Surrogate-model predictions

Formula & Functional & Work of separation [J/m²] \\
\hline
FeCo(110)/cubic lanthanum(111) & estimated r2SCAN+rVV10 & 3.4 \\